- CuSiN2: ML-estimated band gap ~ 1.5 electronvolts
- CdGa2Cu2TeSe5: ML-estimated band gap ~ 1.2 electronvolts
- Bi3In2Te7I: ML-estimated band gap ~ 0.9 electronvolts
- HgS0.95O0.05: ML-estimated band gap ~ 1.7 electronvolts